{"compound": "Mg2O4Si", "space_group": "P-3m1", "system": "beryllium dopant on a silicon site (Be_Si)", "method": "ML-HSE06", "remark": "further charges may be stable", "transition level above valence band (0/-1) [eV]": 1.65}